Estimates, from a fitted model

Columns: ML-estimated highest phonon frequency [cm⁻¹]; ML-estimated fusion temperature [K]; ML-estimated enthalpy of formation [eV/atom]; ML-estimated incompressibility [GPa]; ML-estimated isotropic shear modulus [GPa]
MgGeS3, 433, 1113, -0.97, 48, 26.6
Ti2AlSi0.0132C0.4268N0.44, 651, 2291, -0.95, 150, 119
Cr4Cl8Pd9, 329, 1039, -0.77, 57, 20.5
gold dioxide, 727, 899, 0.06, 77, 37.2
Li2BrNO3, 1474, 605, -1.14, 23, 11.5
SrScS3, 392, 1605, -2.12, 66, 33.0
Ta4Mn8B2O21, 1101, 1711, -2.58, 150, 59
Ba4SbAsO, 276, 1511, -1.68, 38, 21.4